Every entry in this file is a machine-learned estimate of what the listed functional would return, not a calculated or measured result. Some random noise has been added.

Next is Sn at a site normally held by Si at the boundary between Si(111) and a film of Li (remark: an idealized interface), where ML-r2SCAN puts the minimum segregation energy (interface minus semiconductor interior, at the most favourable site) at -0.70 eV.
Q: What is the ML-HSE06 neutral binding energy (referenced to the two isolated neutral defects, positive if pairing is favoured) for the S interstitial immediately neighbouring Bi at a site normally held by Ge in SiGe? A: 0.95 eV.
The ML-HSE06 total neutral-cluster binding energy for a single Ge3BiV defect in Si is about 3.65 eV.
[ML-r2SCAN] The segregation energy (best interface site versus semiconductor bulk, negative values favour pile-up) for V on SiGe(001) with Se on the Si sublattice at the interface (remark: an idealized interface) is about -3.0 eV.
For one Na atom in an interstitial position at the interface of Pd5B2 (relaxed from COD 1525620) on Ge(001) (remark: an idealized interface), the ML-r2SCAN segregation energy is -2.10 eV.
For the Pt_Si substitutional defect adjacent to interstitial O in Si3N4, we find the ML-HSE06 binding energy (separated minus paired, all defects neutral) to be 1.8 eV.
Property: neutral binding energy (referenced to the two isolated neutral defects, positive if pairing is favoured); system: an interstitial Ti atom paired with the Ni interstitial at nearest-neighbour distance in 3C-SiC; ML-HSE06 value: about 1.8 eV.
